Estimated by a model fitted to DFT

Calculations on a Mg dopant on a Si site neighboring the Cu interstitial in quartz (SiO2) in P3221 with estimated HSE06 (remark: shallow levels aren't counted) yield a charge-state transition level (2+/+) under the CBM of 7.41 eV.

Calculations on C on Al's site next to S on O's site in alpha-Al2O3 in R-3c with ML-estimated HSE06 (remark: shallow levels aren't counted) yield a charge-state transition level (+/0) under the CBM of 3.24 eV.

Calculations on the Co interstitial neighboring the Cr interstitial in c-Si with ML-HSE06 (remark: shallow levels aren't counted) yield a charge-state transition level (2+/+) under the CBM of 0.71 eV.

With estimated HSE06, we obtain for a Si dopant on an Al site neighboring the N interstitial in zinc-blende AlAs in F-43m (remark: shallow levels aren't counted) a charge-state transition level (+/0) under the CBM of 1.79 eV.